Estimates, from a fitted model

Columns: ML-estimated enthalpy of formation ΔH_f [eV per atom]; ML-estimated Young's modulus [GPa]; ML-estimated Debye temperature θ_D [kelvin]
CeClN: -2.25 106 312
Eu3Fe2 [P4/mbm]: 0.03 32.9 155
FeMnSe2: -0.58 45.8 197
BiTi: -0.38 101 218
BrOSb: -1.13 36.8 173
IOSm [P4/nmm]: -2.99 55 202
Ba4C3O13Te: -2.41 71 315
Cs8Cu44: 0.06 60 218
Cs3Dy3Na4O14S2: -2.58 72 312
Bi2Ru: 0.08 104 198
Li8S6Si: -1.42 59 448